Approximate values from a learned model for possibly hypothetical materials (not simulated directly)

Formula, Symmetry, Case, Method, Remark, Result
tetragonal LaNiGe, #139, "single La ↔ Ni site swap, charge: 0", ML-DFT (r2SCAN), -, total energy change on exchanging the positions of two nearby atoms 3.6 eV
hexagonal Nb3CoNi2Sn3, #174, -, ML-DFT (r2SCAN), -, shear modulus 75 GPa
trigonal Nb9CoMo2Ir5(10-12) surface, #162, -, ML-DFT (r2SCAN), -, vacuum work function 4.1 eV
rhombohedral CuPdSe2, #166, -, ML-DFT (r2SCAN), -, ΔH_f -0.2 eV atom⁻¹
tetragonal MgGa2SeS3, #82, -, ML-DFT (r2SCAN), -, predicted energy gap 3.1 eV
double perovskite La2ZnPtO6, -, "N_O defect, at the allowed chemical potentials that minimize its formation energy", ML-r2SCAN with HSE06 band edges, further charges may be stable, formation energy (E_F = E_g/2) 3.8 eV
olivine-type Mg2GeSe4, -, N_Se defect, ML-r2SCAN with HSE06 band edges, further charges may be stable, (0/1-) charge transition level above the VBM 0.4 eV
Cr2PtC, P63/mmc, (10-10) surface, "ML-BEEF-vdW, on RPBE's structures", -, H adsorption energy (BEEF-vdW) -0.4 eV
monoclinic CsRbGa2TaO5(PO4), #4, -, ML-DD-r2SCANH with spin-orbit coupling, -, predicted energy gap 7.8 eV
monoclinic Rb2LiBaI6, #12, -, ML-hybrid DFT (HSE06), -, high-frequency relative permittivity 3.5
monoclinic Li16ZrMn8Mo7(001) surface, #5, -, ML-DFT (r2SCAN), -, specific surface energy 0.6 J m⁻²
Np12U18As25Se3S2, C2/m, -, ML-r2SCAN+rVV10, -, plasma frequency 1.4 eV